Estimates, from a fitted model

For each compound: ML-estimated mean atomic volume [Å³]; ML-estimated bulk modulus K [gigapascals]; ML-estimated hardness [GPa]
TmCuO2: 14.66, 140, 5.1
MgHAsO4: 10.67, 73, 5.1
H5O13F4: 11.11, 9, 0.9
H7I2C3N2: 13.99, 10, 1.2
Ba4LiNiS3F9: 17.56, 49, 2.8
Li3DyC6O15: 11.35, 45, 3.4
BaH5C6I2O6: 14.32, 15, 1.6
BIO: 24.8, 13, 3.0